{"formula": "orthorhombic ScMgPb", "sg": "Pnma", "xc": "ML-r2SCAN meta-GGA", "elastic constant (C12) [GPa]": 44}
{"formula": "kotoite-type Ni3(BO3)2", "xc": "ML-r2SCAN meta-GGA", "elastic constant (C12) [GPa]": 110}
{"formula": "hexagonal Cr2CuAgAs2", "sg": "P-6m2", "xc": "ML-r2SCAN meta-GGA", "elastic constant (C12) [GPa]": 78}
{"formula": "Hg2SeS", "sg": "Cmmm", "xc": "ML-r2SCAN meta-GGA", "elastic constant (C12) [GPa]": 37}
{"formula": "tetragonal YScTi2AlFe5", "sg": "P4/mmm", "xc": "ML-r2SCAN meta-GGA", "elastic constant (C12) [GPa]": 65}
{"formula": "tetragonal LiMgPtAs", "sg": "I4mm", "xc": "ML-r2SCAN meta-GGA", "elastic constant (C12) [GPa]": 64}
{"formula": "rhombohedral FrGeCl3", "sg": "R3m", "xc": "ML-r²SCAN+rVV10", "elastic constant (C12) [GPa]": 10}
{"formula": "tetragonal PdAgSc4", "sg": "P4/mmm", "xc": "ML-r2SCAN meta-GGA", "elastic constant (C12) [GPa]": 50}